Co50Pt35P15 amorphous alloy was studied in ML-r²SCAN (remark: a learned potential made the glass), where its density equals 12.63 g/cm³.